Estimated by a model fitted to DFT

Calculations on a cubic Cr (100)/tetragonal Bi2O2Se (101) stack with ML-predicted r²SCAN+rVV10 (remark: this method failed a lab check: work of separation) yield a separation work of 2.3 J/m2.

With ML-predicted r²SCAN+rVV10, we obtain for the Zr (0001)–Al2O3 (100) (β-gallia structure) interface (remark: this method failed a lab check: a work of adhesion's change between two substrates) an ideal work of separation (W_sep) of 1.3 J/m2.

Calculations on Ca(111) on SrVO3(110) (cubic perovskite structure) with ML-predicted r²SCAN+rVV10 (remark: this method has passed no lab check, and failed one on pairs that react) yield an ideal work of separation (W_sep) of 1.9 J/m2.

Calculations on the Tl (0001)–K-terminated KMgF3 (001) (cubic perovskite type) interface with ML-predicted r²SCAN+rVV10 (remark: this method failed a lab check: a work of adhesion's change between two substrates) yield an ideal work of separation (W_sep) of 0.2 J/m2.

Calculations on a hexagonal Ti3SiC2 (0001)/tetragonal Ba2TiSi2O8 (110) stack with ML-predicted r²SCAN+rVV10 (remark: this method failed a lab check: work of separation) yield a separation work of 2.3 J/m2.

With ML-predicted r²SCAN+rVV10, we obtain for a hexagonal ScB2 (11-20)/orthorhombic Co2Si (100) stack a separation work of 4.6 J/m2.

With ML-predicted r²SCAN+rVV10, we obtain for an orthorhombic BaH2 (001)/orthorhombic GeS (100) stack a separation work of 0.5 J/m2.

With ML-predicted r²SCAN+rVV10, we obtain for an orthorhombic FeB (210)/orthorhombic TiGe2 (111) stack a separation work of 2.2 J/m2.

With ML-predicted r²SCAN+rVV10, we obtain for a cubic YRh2 (100)/tetragonal MoSi2 (110) stack a separation work of 3.6 J/m2.

Calculations on a hexagonal MgTe (10-10)/monoclinic ZrSe3 (001) stack with ML-predicted r²SCAN+rVV10 yield a separation work of 0.2 J/m2.

Calculations on a cubic LaSn3 (100)/monoclinic Ga2O3 (100) stack with ML-predicted r²SCAN+rVV10 (remark: this method failed a lab check: work of separation) yield a separation work of 0.9 J/m2.

With ML-predicted r²SCAN+rVV10, we obtain for a hexagonal Zr (10-10)/hexagonal Re (0001) stack a separation work of 4.6 J/m2.

With ML-predicted r²SCAN+rVV10, we obtain for a tetragonal TiSb2 (112)/cubic Nb (110) stack a separation work of 3.1 J/m2.

Calculations on an orthorhombic Ca2Ge (001)/cubic CdTe (111)A stack with ML-predicted r²SCAN+rVV10 yield a separation work of 1.2 J/m2.

With ML-predicted r²SCAN+rVV10, we obtain for F-43m InSb(110) on Fddd Sc2S3(001) a separation work of 0.4 J/m2.

Calculations on an orthorhombic LaRh (010)/cubic Cs2ZrCl6 (110) stack with ML-predicted r²SCAN+rVV10 (remark: this method failed a lab check: work of separation) yield a separation work of 0.4 J/m2.